Properties predicted by machine learning for real and hypothetical materials (not simulated directly)

ML-r2SCAN+D3 gives amorphous As33Te24Se23Ga14Ge6 (remark: a learned potential made the glass) an estimated gap without tail states of 1.28 eV. ML-r2SCAN+rVV10 predicts that amorphous Sb24Ge12Se64 (remark: a learned potential made the glass) has a formation energy of -0.18 eV/atom. ML-HSE06 predicts that C12H14Al2N2Sn [C2] has an estimated band gap of 3.70 eV. ML-PBEsol predicts that W7V2N10 [Pmm2] has an estimated band gap of 0.00 eV. ML-r2SCAN with hybrid band edges predicts that the a-Al0.9Zr0.1O1.6/GaN interface (remark: a learned potential made the glass; this method failed a lab check) has an electron barrier of 2.59 eV. ML-r2SCAN+rVV10 gives amorphous Ga0.6In0.26Sn0.14O1.57 (remark: a learned potential made the glass) a formation energy of -1.90 eV/atom. ML-r2SCAN+D3 predicts that amorphous Si28Sb27S45 (remark: a learned potential made the glass) has a formation energy of -0.36 eV/atom. ML-r2SCAN gives Ca3BeGa2GeN6 [P-1] (remark: without LO-TO splitting) a highest zone-center phonon of 814 cm⁻¹. ML-r2SCAN and r2SCAN+rVV10 predicts that GaLiCl3 [P3m1] has an electronic permittivity of 3.07. ML-r2SCAN predicts that the (110) facet of GaPdRh [I4mm] has a work function of 4.85 eV. ML-HSE06 gives Ni3PdSe8 [C2/m] an estimated band gap of 0.00 eV. ML-r2SCAN predicts that B37Co36Ta15Mo12 glass (remark: a learned potential made the glass) has a density of 10.28 g/cm³.